Estimates, from a fitted model

# ML-estimated formation enthalpy [eV/atom]; ML-estimated bulk modulus B [GPa]; ML-estimated polycrystalline Young's modulus [GPa]
SrGa2H8, -0.17, 16, 26
LiBCl4, -1.45, 10, 13
Ce2N6O19, -0.97, 20, 27
BiHf, -0.44, 90, 120
FeIS, -0.43, 23, 36
Au2La2Se, -1.30, 77, 71
cubic HfAl1.58Mg1.42 [Pm-3m, #221], -0.29, 80, 140